{"formula": "I4/mmm Mn2Au(001) on R-3m GeSb2Te4(0001)", "xc": "ML-r2SCAN+rVV10", "remark": "this method failed a lab check", "work of separation W_sep [J/m^2]": 1.37}
{"formula": "IGTO glass (In:Ga:Sn = 57:34:9)", "xc": "ML-r2SCAN", "remark": "a learned potential made the glass", "ε(0)": 14.7}
{"formula": "CdGe2Y2", "sg": "P4/mbm, #127", "case": "neutral Ge monovacancy, Ge-rich regime", "xc": "ML-r2SCAN", "defect formation energy [eV]": 1.96}
{"formula": "Cs4Gd3Mn4SmTe12", "sg": "C2, #5", "xc": "ML-r2SCAN", "K0 [GPa]": 22.7}
{"formula": "B3Ca4F3Hg2O9", "sg": "Pnma, #62", "case": "at a temperature of 300 K", "xc": "ML-r2SCAN", "monoisotopic lattice thermal conductivity [W m-1 K-1]": 1.54}
{"formula": "amorphous Zr41Mo23Al21Hf15 oxide", "xc": "ML-r2SCAN+rVV10", "remark": "a learned potential made the glass", "energy of formation ΔEf [eV/atom]": -3.21}
{"formula": "Mg0.6La0.4O1.2 on 4H-SiC", "xc": "ML-r2SCAN with hybrid band edges", "remark": "a learned potential made the glass; this method failed a lab check", "conduction band offset ΔEc (positive if lower in 4H-SiC) [eV]": 0.14}
{"formula": "BMn5", "sg": "P6/mmm, #191", "xc": "ML-r2SCAN", "shear modulus of elasticity [GPa]": 78}
{"formula": "titanium-antimony-selenium glass (30 at.% Ti, 61 at.% Sb and 9 at.% Se)", "xc": "ML-r2SCAN+rVV10", "remark": "a learned potential made the glass", "elastic modulus (E) [GPa]": 49.4}
{"formula": "C8H10FSbO4", "sg": "Pma2, #28", "xc": "ML-r2SCAN+rVV10", "hole effective mass mh* [m_e]": 4.5}
{"formula": "gallium-germanium-selenium glass (9 at.% Ga, 11 at.% Ge and 80 at.% Se)", "xc": "an ML model of a learned potential", "mass density [g/cm³]": 4.16}
{"formula": "O32Se7SiTe8", "sg": "P1, #1", "xc": "ML-r2SCAN", "hole effective mass mh* [m_e]": 5.3}